Neither calculated nor measured, every value below is a machine-learned model's estimate of what the named method would find. Some random noise has been added.

The table lists the ML-predicted HSE06 overall cluster binding energy (all species neutral, positive when more stable than the fully separated parts) for a vacant site bordered by one Sb and three Bi in substitutional positions in Si as about 6.7 eV.
Using ML-predicted HSE06, we find that the pairing energy (isolated neutral defects minus neutral pair, positive if bound) for the 1NN complex of Al at a site normally held by Hf with a single N atom replacing O in monoclinic HfO2 is 0.49 eV.
[ML-predicted r2SCAN] The dopant segregation energy (best interface site relative to the semiconductor interior, negative if the interface is preferred) for a single N atom replacing Si at the junction of Hf2Si and SiGe(001) (remark: an idealized interface) is -4.2 eV.
Turning to an interstitial O atom trapped by a vacancy whose nearest neighbours include two As in Ge, the ML-predicted HSE06 interstitial binding energy (relative to the existing neutral cluster and a distant neutral interstitial, positive if bound) amounts to 1.6 eV.
In ML-predicted r2SCAN, the segregation energy per dopant atom associated with an interstitial Ta atom at the interface of Si(111) with an overlayer of VCoSi (remark: an idealized interface) is -2.67 eV.
With the ML-predicted r2SCAN functional, the segregation energy (negative when the best interface site is more stable than a site inside the semiconductor) for Al at an interstitial site at an interface site in the V3Ge/SiGe(110) stack (remark: an idealized interface) works out to -2.8 eV.
The binding energy (neutral pair relative to its separate neutral parts, positive if bound) that ML-predicted HSE06 assigns to Ni at a site normally held by Ge and one Bi atom in place of a host Ge atom on neighbouring sites in SiGe (F-43m) is 1.5 eV.
